## Ag2Br9K3Ni [P2_1/m]
ML-HSE results
estimated band gap: 0.00 eV

## BaCaNiO4 [I4mm]
ML-HSE results
estimated band gap: 0.00 eV

## BrCe2FO7Ta2 [C2/m]
ML-HSE results
estimated band gap: 2.98 eV

## HgMgTe2 [P-4m2]
ML-HSE results
estimated band gap: 1.40 eV

## AcFTe [P6_3/mmc]
ML-HSE results
estimated band gap: 1.94 eV

## Mg5Te6Zn [P3m1]
ML-HSE results
estimated band gap: 2.76 eV

## AsS10Ta2 [P2_12_12]
ML-HSE results
estimated band gap: 1.92 eV

## Dy2SbSe [Pmmn]
ML-HSE results
remark: 4f levels left out
estimated band gap: 0.00 eV

## Au2BaCaN2 [C2/m]
ML-HSE results
estimated band gap: 0.39 eV

## GePdSe3 [P2_1/m]
ML-HSE results
estimated band gap: 0.49 eV

## O5S3Si [P-43m]
ML-DD-RSH-CAM with spin-orbit coupling results
estimated band gap: 7.06 eV

## O44SbSc16V7 [P1]
ML-G0W0 with spin-orbit coupling results
estimated band gap: 4.31 eV

## Be3GeS10Sc2Sr2 [R3m]
ML-DD-r2SCANH with spin-orbit coupling results
estimated band gap: 1.63 eV

## In2MgS4 [I-42m]
ML-HSE results
estimated band gap: 2.74 eV

## AuInCl4 [I-4]
ML-HSE results
estimated band gap: 2.91 eV

## At3Ba3S [R-3]
ML-HSE results
estimated band gap: 0.16 eV